Machine-learning estimates, not calculations

Crystal; Space group; Case; Method; Remark; Result
BN; F-43m; vanadium in an interstitial position adjacent to substitutional Mg on the B site; estimated DFT-HSE06; shallow levels aren't counted; transition level above valence band (+2/+1) 2.03 eV
m-HfO2; -; Al-on-Hf substitution with the Be interstitial as its nearest neighbour; surrogate HSE06; -; fixed-charge binding energy (q = +1) 1.47 eV
monoclinic ZrO2; -; Ag interstitial in charge state 0; ML-r2SCAN; -; migration energy 1.98 eV
θ-Al2O3; -; 1NN complex of one N atom in place of a host O atom with the As_Al substitutional defect; ML-predicted HSE06; shallow levels aren't counted; position of the +2/+1 level above the VBM 0.49 eV
diamond; -; S on the C sublattice and the Fe_i defect on neighbouring sites; estimated HSE06; shallow levels aren't counted; +2/+1 level relative to the VBM 2 eV
α-quartz SiO2; -; nearest-neighbor pair of Sc substituting for Si and As substituting for Si; ML-HSE06; -; neutral binding energy 4.47 eV
wurtzite GaN; P63mc; complex of Cu replacing a Ga atom and Si substituting for Ga; ML-predicted HSE06; -; binding energy for E_F pinned at the valence band's top 0.21 eV
4H-SiC; P63mc; nearest-neighbor pair of a F atom at an interstitial site and a Mg atom occupying a Si site; ML-predicted HSE06; shallow levels aren't counted; transition level below conduction band (-1/-3) 0.86 eV
tetragonal rutile SnO2; -; substitutional Al on the Sn site immediately neighbouring the Cl-on-O substitution; surrogate HSE06; -; binding energy (positive if they attract) (between neutral defects) 3.19 eV
wurtzite AlN; -; Na_Al-Zn_Al pair; surrogate HSE06; shallow levels aren't counted; charge transition level (-1/-2) below the conduction band minimum 3.9 eV
diamond-cubic Ge; Fd-3m; Cu interstitial beside a Pd_Ge substitution; surrogate HSE06; -; binding energy of the pair in charge state +1 0.41 eV
bulk 2H-WSe2; -; complex of a beryllium atom occupying a tungsten site and phosphorus in place of one tungsten atom; estimated HSE06; shallow levels aren't counted; position of the -1/-2 level above the VBM 0.73 eV
tetragonal SrTiO3; I4/mcm; Fe on Ti's site next to N on O's site; surrogate HSE06; -; association energy for Fe_Ti(-1) + N_O(+5) → Fe_Ti–N_O(+4) 0.66 eV
β-Ga2O3; -; In at a site normally held by Ga paired with Li on the Ga sublattice at nearest-neighbour distance; estimated HSE06; -; binding energy (Fermi level at the host's own trapped hole's level) 0.09 eV
Sc2O3; Ia-3; Na hopping via vacancies, bixbyite, on Sc's site, paired with a vacancy of Sc, charge -5; ML-estimated r2SCAN; -; migration barrier 2.34 eV
silicon; -; complex of an extra, interstitial Cu atom and interstitial Si; ML-HSE06; -; binding energy (positive if they attract) (Cu_i(0) + Si_i(0) → Cu_i–Si_i(0)) 1.43 eV